Rough figures, taken from calculations and perturbed at random

compound, symmetry, system, method, remark, complex binding energy for neutral pair from neutral constituents (> 0 is attractive) [eV]
α-quartz SiO2, -, vacancy–nitrogen complex (Va_{O}–N_{O}), approximate HSE06, N_O–v_O(0) has rearranged away from the named sites, 1.89
wurtzite GaN, P6_3mc, fluorine–sulfur complex (F_{i}–S_{N}), approximate HSE06, F_i can rearrange into a lower defect, 2.96